# Values estimated by a neural network for real and hypothetical materials (not simulated directly)

ML-r2SCAN+rVV10 with HSE06 band edges run on SnO monolayer on a Sb(01-12) electrode (remark: this method failed a lab check) finished: electron barrier height = 1.90 eV
ML-r2SCAN run on Mo2VTi (Fm-3m, #225), (211) facet finished: work function = 3.95 eV
ML-r2SCAN run on BiSrO2Cl (P21/m, #11) (remark: without LO-TO splitting) finished: highest phonon wavenumber at q = 0 (without LO–TO splitting) = 577 cm⁻¹
ML-r2SCAN run on Rb4Fe2O5 (P4/mmm), (201) surface finished: E_vac − E_VBM = 2.50 eV
ML-r2SCAN+rVV10 run on ZnSiAs2 (I212121) (remark: without LO-TO splitting) finished: highest phonon wavenumber at q = 0 (without LO–TO splitting) = 415 cm⁻¹
ML-r2SCAN with HSE06 band edges run on Nb2SrO4 (Pbcm, #57), F_O (remark: further charges may be stable) finished: (0/-) CTL above the VBM = 0.96 eV
ML-r2SCAN+rVV10 with HSE06 band edges run on cubic KCl(100)/SiO2(001) [P41212] heterojunction, lattice match 2 finished: valence band step from SiO2 to KCl = 1.56 eV
ML-r2SCAN run on ordered Sb3.75As1.25Mo8 (Fm-3m, #225) finished: plasma frequency ωp = 2.39 eV
ML-r2SCAN+rVV10 run on bcc Na(110) deposited on orthorhombic MgB7(010) (remark: this method failed a lab check) finished: W_sep = 1.29 J/m^2
ML-RPBE run on Sr2BaSiO (P4/mmm, #123), (100) facet finished: E_ads(C) from RPBE = 3.00 eV
ML-HSE06 run on Be2MgSe3 (Cc, #9), (010) facet, from the bulk band edges finished: E_vac − E_VBM = 6.42 eV
ML-r2SCAN run on Cr4Nb (R-3m, #166), (10-10) facet finished: γ_surf = 2.53 J/m^2